crystal & symmetry & case & functional & defect formation enthalpy ΔHf [eV] \\
\hline
Sr3CrN3 & P63/m, hexagonal & neutral vacant chromium site (Va_Cr), Cr-rich regime & ML-DFT-r2SCAN & 4.78 \\